Estimates, from a fitted model

# ML-estimated specific electrical resistance [μΩ cm]
TlP (Pm-3m, no. 221) = 81
Sb2Hg = 77
EuFe2Ni2 = 44.8
YbAlRh2 (I4/mmm) = 22.0
Ti4Sr2O = 113
Gd3Ru = 159
Cd5Ba3N = 178
CaFe4P2 = 163